Crystal	Space group	Theory	Electron band mass [m₀]
Cr2Ga2TePbO11	Cmc21	ML-r2SCAN+U	4